Surrogate-model predictions

Task: estimate the surrogate HSE06 result for the Sc_Hf substitutional defect and interstitial N on neighbouring sites in ferroelectric orthorhombic HfO2 (remark: shallow levels aren't counted).
Answer: thermodynamic +1/0 level above the valence band 2.21 eV

Q: What does estimated HSE06 give for S on O's site next to Y on La's site in hexagonal La2O3 (P-3m1) (remark: shallow levels aren't counted)?
A: The transition level above valence band (+2/0) is 2.08 eV.

Q: What does estimated HSE06 give for the Se_S substitutional defect and one Cu atom in an interstitial position side by side in zinc-blende ZnS (F-43m) (remark: shallow levels aren't counted)?
A: The thermodynamic +1/-1 level above the valence band is 2.86 eV.

Q: What does ML-predicted HSE06 give for the K interstitial directly beside Sn occupying one Si site in α-quartz SiO2 (remark: shallow levels aren't counted)?
A: The transition level for +1/-1 relative to the VBM is 4.98 eV.

Q: What does ML-predicted HSE06 give for a complex of interstitial N and an extra C atom between lattice sites at nearest-neighbour separation in rutile TiO2 (P42/mnm) (remark: shallow levels aren't counted)?
A: The E(+7/+6) − E_VBM is 0.61 eV.

Q: What does ML-estimated HSE06 give for a nearest-neighbor pair of Ta in place of one Al atom and substitutional N on the O sublattice in alpha-Al2O3 (R-3c) (remark: shallow levels aren't counted)?
A: The transition level above valence band (+3/+2) is 0.55 eV.

Task: estimate the surrogate HSE06 result for a single La atom replacing Al and an extra Fe atom between lattice sites on neighbouring sites in wurtzite AlN (remark: shallow levels aren't counted).
Answer: transition level above valence band (+1/0) 3.43 eV

Task: estimate the surrogate HSE06 result for the Ge_C-Cu_i complex in cubic diamond (C) (remark: shallow levels aren't counted).
Answer: thermodynamic charge transition level (+1/0) from the valence band 3.33 eV

Q: What does surrogate HSE06 give for a complex of C substituting for F and one Mg atom in place of a host Ca atom at nearest-neighbour separation in CaF2 (Fm-3m) (remark: shallow levels aren't counted)?
A: The -1/-2 ionization level above the VBM is 6.64 eV.

Q: What does ML-predicted HSE06 give for the first-neighbour pair formed by substitutional F on the O site and N at an interstitial site in wurtzite BeO (P63mc) (remark: shallow levels aren't counted)?
A: The transition level above valence band (+2/+1) is 1.76 eV.

Task: estimate the ML-estimated HSE06 result for the P_C-Re_C complex in 4H-SiC (remark: shallow levels aren't counted).
Answer: +3/+2 charge-state transition energy above the VBM 1.12 eV

Q: What does ML-predicted HSE06 give for C in place of one Si atom paired with interstitial Mn in silicon (remark: shallow levels aren't counted)?
A: The transition level for +2/+1 relative to the VBM is 0.25 eV.

Task: estimate the ML-estimated HSE06 result for the F_N-Ti_B pair in h-BN (P63/mmc) (remark: shallow levels aren't counted).
Answer: ε(+1/0) referenced to the valence band edge 3.59 eV

Task: estimate the ML-estimated HSE06 result for Ca on Al's site next to interstitial Be in rhombohedral LaAlO3 (remark: shallow levels aren't counted).
Answer: ε(+1/-1) − E_V 4.81 eV

Q: What does ML-HSE06 give for Se occupying one O site directly beside the Co interstitial in bixbyite Sc2O3 (remark: shallow levels aren't counted)?
A: The 0/-1 thermodynamic level (from VBM) is 5.14 eV.

Q: What does surrogate HSE06 give for the Ag_Zn-B_Zn complex in wurtzite ZnO (remark: shallow levels aren't counted)?
A: The +1/0 charge-state transition energy above the VBM is 0.84 eV.

Q: What does ML-predicted HSE06 give for substitutional Nb on the Mo site with the Mg_Mo substitutional defect as its nearest neighbour in 2H-MoS2 (P63/mmc) (remark: shallow levels aren't counted)?
A: The E(-2/-3) − E_VBM is 1.17 eV.

Q: What does ML-predicted HSE06 give for Sr substituting for Si and F occupying one Si site on neighbouring sites in zinc-blende SiGe (an ordered alloy) (remark: shallow levels aren't counted)?
A: The thermodynamic charge transition level (-1/-2) from the valence band is 1.1 eV.

Q: What does ML-predicted HSE06 give for magnesium on the gallium site next to nickel replacing a gallium atom in zinc-blende GaP (F-43m) (remark: shallow levels aren't counted)?
A: The ε(-1/-2) referenced to the valence band edge is 0.73 eV.

Q: What does estimated HSE give for tantalum substituting for zirconium next to an interstitial vanadium atom in m-zirconia (remark: shallow levels aren't counted)?
A: The trap level E_t − E_v (+/0) is 4.27 eV.

Task: estimate the estimated HSE06 result for a nearest-neighbor pair of Sr substituting for Ga and Nb substituting for Ga in wurtzite GaN (remark: shallow levels aren't counted).
Answer: +1/0 level, VBM-referenced 2.61 eV

Task: estimate the estimated HSE06 result for Y on In's site next to interstitial O in bixbyite In2O3 (remark: shallow levels aren't counted).
Answer: ε(+2/+1) − E_V 0.67 eV

Task: estimate the ML-predicted HSE06 result for the Ti_Sn-Zn_Sn pair in rutile SnO2 (P42/mnm) (remark: shallow levels aren't counted).
Answer: ε(+1/0) above the valence band maximum 0.46 eV

Task: estimate the ML-HSE06 result for Na on In's site next to interstitial Li in zinc-blende InP (F-43m) (remark: shallow levels aren't counted).
Answer: ε(0/-1) − E_V 0.07 eV